Na₃AcH₁₁RuRh in Cmcm, #63 was studied in ML-r²SCAN, where its shear modulus equals 24.9 GPa. Ni12GaSi3 in P4/mmm was studied in ML-r²SCAN, where its shear modulus equals 112 GPa. Within ML-r²SCAN, SmPt4In in F-43m is found to have a shear modulus of 56 GPa. Sn2SiCu6 in Pbcn was studied in ML-HSE, where its shear modulus equals 41.5 GPa. Within ML-r²SCAN, Ta₂Rh₃Pd₃ in Pmmm, #47 is found to have a shear modulus of 126 GPa. MgRh₃Ge₂ in P6₃/mmc, #194 was studied in ML-r²SCAN, where its shear modulus equals 65 GPa. Within ML-r²SCAN, LuZr₂As₃ in Fmmm, #69 is found to have a shear modulus of 68 GPa. La₄LuBiV₆O₂₄ in I4̄m2, #119 was studied in ML-r²SCAN, where its shear modulus equals 37.9 GPa.